Estimates from a network trained on simulations.

We ran ML-hybrid DFT (HSE06) on BaSrDySbO6 (space group F-43m) (remark: 4f levels left out) and found that its predicted band-gap energy is 5.64 eV.
We ran ML-r²SCAN+U+rVV10 and HSE06 on FeOF₃ (space group Cm) and found that its static k value is 6.11.
When the Ge₅OS₄ (010) surface (space group Cm) is calculated with an ML model of the study of adsorption in HSE06 (starting from r²SCAN+rVV10's structures), the HSE06 adsorption energy of CO is -0.22 eV.
When GaHgAsS (space group Pmn2₁) is calculated with ML-r²SCAN+rVV10, the predicted band-gap energy is 0.38 eV.
When C₈H₈ClNS₆ (space group P1̄) is calculated with ML-r²SCAN+rVV10, the hole eff. mass is 5.6 m0.
We ran ML-r²SCAN with HSE06 band edges on a missing Zn atom (V_Zn) in InZn₃AgS₅ (space group P1) (growth conditions giving the lowest defect formation energy) (remark: further charges may be stable) and found that its formation energy for E_F in the middle of the band gap is 1.19 eV.
When PtRbCs₃Te (space group Pmn2₁) is calculated with ML-r²SCAN+rVV10, the electron band mass is 0.75 m0.
When GaMgSrLiS₄ (space group I4̄) is calculated with ML-HSE06 with spin-orbit coupling where it matters, averaged at 300 K, over all directions, the HSE06 mean hole effective mass m_h* is 1.02 m0.